Surrogate-model predictions

## m-HfO2, single Co interstitial next to an empty Hf lattice site
ML-predicted HSE06 results
binding energy evaluated at the host's own trapped hole's level: 0.79 eV